Task: estimate the ML-r²SCAN+rVV10 result for C₄H₁₀BaP₈O₆ (P1̄, No. 2).
Answer: electron effective mass m* 3.5 m₀

Q: What does ML-r²SCAN+rVV10 give for a-Na₀.₆Al₀.₄OxNy (N/(N+O) = 0.14) (remark: a learned potential made the glass)?
A: The per-atom formation energy is -2.34 eV atom⁻¹.